Surrogate-model predictions for materials that may not exist (not simulated directly)

Ti3Rh5/InGaAs2(001) Schottky junction | ML-DFT-r2SCAN | areal energy density of the interface 0.84 J/m^2
ErGa3/AlGaSb2(110) Schottky junction | ML-DFT-r2SCAN | areal energy density of the interface 0.56 J/m^2
AuGe2/AlN(0001) Schottky junction | ML-DFT-r2SCAN | areal energy density of the interface 1.70 J/m^2
Sb on InAlP2(001) | ML-DFT-r2SCAN | areal energy density of the interface 0.57 J/m^2